Na₃Lu₃P₄S₁₆ (R3̄m)
functional: ML-r²SCAN+rVV10
predicted direct band gap: 2.58 eV

GaIrO₂F₂ (C2/c)
functional: ML-r²SCAN+U
predicted direct band gap: 1.72 eV

Sr₈As₃SbSe₂ (C2)
functional: ML-r2SCAN
predicted direct band gap: 1.61 eV

FeAl₂Te₄ (I4̄2m)
functional: ML-GW (G0W0 from r²SCAN)
predicted direct band gap: 1.56 eV

LiSmSe₂ (R3̄m)
functional: ML-HSE06
remark: 4f levels left out
predicted direct band gap: 3.28 eV

K8Al6In16S37 (C2)
functional: ML-r²SCAN+rVV10
predicted direct band gap: 2.36 eV

Ba₅Y₈Mn₄O₂₁ (I4/m)
functional: ML-HSE06
predicted direct band gap: 3.41 eV

LiInGe2Te3S (P21/c)
functional: ML-HSE06
predicted direct band gap: 1.48 eV